{"formula": "Sr-terminated orthorhombic perovskite-structured SrHfO3(010) with a Sb(0001) overlayer", "xc": "ML-r2SCAN+rVV10", "remark": "this method failed a lab check", "W_sep [J m⁻²]": 0.36}
{"formula": "P63/mmc C(0001) on P63/mmc SrIn2P2(0001)", "xc": "ML-r2SCAN+rVV10 with HSE06 band edges", "remark": "this method failed a lab check", "electron barrier height [eV]": 0.79}
{"formula": "AlN(000-1) with an Yb overlayer", "xc": "ML-r2SCAN with HSE06 band edges", "remark": "this method failed a lab check", "electron barrier height [eV]": 2.15}
{"formula": "monolayer PtTe2 on 1T-TaS2", "xc": "ML-r2SCAN+rVV10 with HSE06 band edges", "remark": "this method failed a lab check", "electron barrier height [eV]": 0.84}
{"formula": "beta-dimagnesium silicide", "case": "(1 1 0)-oriented surface", "xc": "ML-r2SCAN+rVV10", "surface energy γ [J m⁻²]": 0.97}
{"formula": "silver aluminium diselenide", "sg": "I-42d, no. 122", "case": "magnesium-for-aluminum substitution, in the growth environment that most promotes this defect", "xc": "ML-r2SCAN with HSE06 band edges", "remark": "further charges may be stable", "defect formation energy E^f for a mid-gap Fermi level [eV]": 0.19}
{"formula": "Hg5Cu7S12", "sg": "P21", "xc": "ML-r2SCANh", "remark": "without LO-TO splitting", "highest Γ-point phonon frequency [cm⁻¹]": 361}
{"formula": "BaCaTa2O7", "sg": "Immm, no. 71", "xc": "ML-r2SCAN", "ε(0)": 49.3}
{"formula": "Sc6Ir2O", "sg": "Fm-3m, no. 225", "xc": "ML-r2SCAN", "E_f [eV atom⁻¹]": -1.26}
{"formula": "BaYMg2", "sg": "P4/mmm, no. 123", "case": "(1 0 0)-oriented surface", "xc": "ML-r2SCAN+rVV10", "surface energy γ [J m⁻²]": 0.79}
{"formula": "MnRe2Cl10", "sg": "P-1, no. 2", "xc": "ML-r2SCAN+U+rVV10", "E_f [eV atom⁻¹]": -1.02}
{"formula": "Sc2Te", "sg": "I4/mmm, no. 139", "xc": "ML-r2SCAN", "Drude plasma frequency [eV]": 2.93}
{"formula": "Be2Te2CO8", "sg": "Cmmm", "xc": "ML-r2SCAN", "ε(0)": 12.0}
{"formula": "ordered Ge0.25Si0.75", "sg": "P-4m2, no. 115", "case": "interstitial copper atom", "xc": "an ML model of the study of a defect (r2SCAN, against HSE06's band edges)", "remark": "further charges may be stable", "defect formation energy at mid-gap under the most favorable growth conditions [eV]": 1.51}
{"formula": "CuPd(110) on WO2(100) (tugarinovite structure)", "xc": "ML-r2SCAN+rVV10", "remark": "this method failed a lab check", "W_sep [J m⁻²]": 1.84}
{"formula": "BaTi6Se8", "sg": "P-3, no. 147", "case": "(0001)-oriented surface", "xc": "ML-r2SCAN", "WF [eV]": 3.20}
{"formula": "RbTaO3", "sg": "C2/m", "case": "W on Ta's site", "xc": "ML-HSE06", "remark": "further charges may be stable", "(+/0) defect level above the top of the valence band [eV]": 3.76}
{"formula": "B-type pentoxide-structured Ta2O5(100) with a CoAl(110) overlayer", "xc": "ML-r2SCAN+rVV10 with HSE06 band edges", "electron barrier height [eV]": 0.90}
{"formula": "PdSn on Si(110)", "xc": "ML-r2SCAN with HSE06 band edges", "remark": "this method failed a lab check", "electron barrier height [eV]": 0.63}
{"formula": "ordered Bi2Te1.5Se1.5", "sg": "R3m, no. 160", "case": "(0001)-oriented surface, from the bulk band edges", "xc": "ML-r2SCAN", "ionization potential (IP) [eV]": 5.30}
{"formula": "AgIn5Se8", "sg": "P-42m", "case": "Sr on Ag's site", "xc": "ML-r2SCAN+rVV10 with HSE06 band edges", "remark": "further charges may be stable", "(+/0) defect level above the top of the valence band [eV]": 1.15}
{"formula": "Ba2TaO3N", "sg": "Cmcm", "case": "Ba vacancy, in the growth that favours it most", "xc": "ML-r2SCAN with HSE06 band edges", "remark": "further charges may be stable", "defect formation energy E^f for a mid-gap Fermi level [eV]": 2.58}
{"formula": "AgCuVO4", "sg": "Pnma, no. 62", "xc": "ML-r2SCAN", "mean linear CTE at 300 K [10⁻⁶/K]": 11.3}
{"formula": "glassy Ag27Sc19Te54", "xc": "ML-r2SCAN+rVV10", "remark": "a learned potential made the glass", "ΔEf [eV atom⁻¹]": -0.45}
{"formula": "DyCo6B6", "sg": "P6/mmm, no. 191", "case": "(11-22)-oriented surface", "xc": "ML-r2SCAN", "WF [eV]": 4.27}
{"formula": "Sr2ErNbO6", "sg": "P21/c, no. 14", "xc": "ML-r2SCAN", "lattice contribution to the thermal conductivity at 300 K (directional average, single isotope per element, r2SCAN + BTE) [W m⁻¹ K⁻¹]": 2.92}
{"formula": "Pd3SnO8", "sg": "Cc, no. 9", "xc": "ML-r2SCAN", "r2SCAN electronic dielectric constant": 8.7}
{"formula": "Ti6CoGa", "sg": "Pm-3, no. 200", "case": "(2 2 1)-oriented surface", "xc": "ML-PBEsol", "surface energy γ [J m⁻²]": 2.12}
{"formula": "NaPrO2", "sg": "R-3m, no. 166", "xc": "ML-r2SCAN+rVV10", "remark": "without LO-TO splitting", "highest Γ-point phonon frequency [cm⁻¹]": 459}
{"formula": "Ba3ZnO4", "sg": "R-3m, no. 166", "case": "(01-18)-oriented surface, from the bulk band edges", "xc": "ML-r2SCAN", "ionization potential (IP) [eV]": 3.27}
{"formula": "glassy Si0.51B0.29Ba0.2O0.466N0.793", "xc": "ML-r2SCAN+rVV10", "remark": "a learned potential made the glass", "ΔEf [eV atom⁻¹]": -1.77}
{"formula": "Mn6Co5Ni", "sg": "Immm, no. 71", "xc": "ML-r2SCAN", "Drude plasma frequency [eV]": 3.77}